| compound | symmetry | system | functional | result |
|---|---|---|---|---|
| GdTeF | Pmmn | - | ML-r2SCAN+rVV10 shifted to the HSE06 gap | Abbe's number 8.1 |
| CaBiF5 | C2/c | - | ML-r²SCAN | volume per atom 16.8 Å3/atom |
| CuW₃(PO₄)₆ | P1 | - | ML-r2SCAN+U and HSE06 | highest shear-mode piezoelectric charge coefficient 6.9 pC/N |
| Y₁₂Co₆Sb | Im-3 | - | ML-r²SCAN | Debye temperature 276 K |
| Hf₂Zr₂U₂C₃N₃ | I4/mmm | - | ML-r²SCAN | second-order elastic constant C11 426 GPa |
| CsCu₂PS₄ | Pmn2₁ | - | ML-HSE | estimated lowest direct bandgap 2.95 eV |
| P3Pt3Al2 | Pmmm | - | ML-r²SCAN | minimum principal-axis bare plasma energy ħω_p,min 3.01 eV |
| Fe₂Ni₃Si | P-3m1 | - | ML-r²SCAN | abs. cross section per particle volume (small sphere in water, 400–700 nm) 15.4 μm²/μm³ |
| Hf₂TiCrCu₂Al₃ | Amm2 | - | ML-r²SCAN | second-order elastic constant C11 196 GPa |
| LiZnRhF₆ | P4₂nm | - | ML-r²SCAN | maximum longitudinal piezoelectric strain coefficient 0.7 pC/N |
| La₃MnO₈ | R-3m | - | ML-r2SCAN+U+rVV10 | ρ 6.06 g/cc |
| Al₃Sn₂F₁₇ | Cm | temperature: 300 K | ML-r²SCAN | lattice contribution to the thermal diffusivity 1.03 mm²/s |